Estimates, from a fitted model

For each compound: ML-estimated elastic constant c44 [GPa]; ML-estimated volume per atom [Å³/atom]; ML-estimated bulk modulus [GPa]; ML-estimated formation enthalpy [eV per atom]
Cs₂SBr₆ 8.5 33.8 13.5 -1.01
Li₂AuI₅ 6.9 32.7 15.3 -0.68
Hg₃PSe₄Br 14.6 27.1 28.5 -0.29
KBa₂I₂BrF₈ 10.9 21.0 27.1 -2.65
In2Ag9O13 30.8 13.37 111 -0.44
BaLi₆.₃Cd₆.₇ 21.5 22.1 31.0 -0.25
Hg₀.₉₇In₀.₀₃Cl 8.3 27.4 19.1 -0.70
Mg₀.₆Nb₀.₄PbO₃ 68 12.99 109 -2.14